Throughout this document, values are a machine-learned model's estimates of what the named functional would produce, not calculations or measurements. Some random noise has been added.

The short answer is that the ML-estimated r2SCAN interface segregation energy (referenced to the dopant inside the semiconductor, negative if the best interface site attracts it) for a single iron interstitial at the Si(001) face beneath a layer of Pt (fcc) (remark: an idealized interface) is -1.77 eV.
When one antimony atom in place of a host Ge atom at an interface site in the Sb/Ge(001) stack (remark: an idealized interface) is treated with ML-estimated r2SCAN, the segregation energy (dopant energy at the best interface site minus that inside the semiconductor) is -0.2 eV.
At the ML-estimated r2SCAN level, the segregation energy (best interface site versus semiconductor bulk, negative values favour pile-up) for the HfRh/Si(001) interface with the ruthenium interstitial (remark: an idealized interface) is about -3.03 eV.
Modelling one gold atom in an interstitial position at the Ge(001) face beneath a layer of Bi (remark: an idealized interface) with ML-estimated r2SCAN, one finds that the segregation energy per dopant atom is about -1.9 eV.
The segregation energy (minimum dopant energy over interface sites minus its energy within the semiconductor) obtained with ML-estimated r2SCAN for the palladium interstitial at the interface that SiGe(110) forms with Pb (remark: an idealized interface) is -1.8 eV.
Modelling zinc on a host lattice site where Pt₂Ge meets Ge(001) (remark: an idealized interface) with ML-estimated r2SCAN, one finds that the dopant segregation energy (positive if the dopant prefers the semiconductor interior to every interface site) is -0.72 eV.
With ML-estimated r2SCAN, the interface segregation energy (lowest-energy interface site minus semiconductor bulk site) for a substitutional aluminum atom in the interfacial region of Na/Si(110) (remark: an idealized interface) is -1.38 eV.
ML-estimated r2SCAN predicts the segregation energy (energy change on moving the dopant from inside the semiconductor to its most stable interface site) for the Mg/Si(111) heterointerface hosting a single tin atom replacing Si (remark: an idealized interface) to be about -1.0 eV.
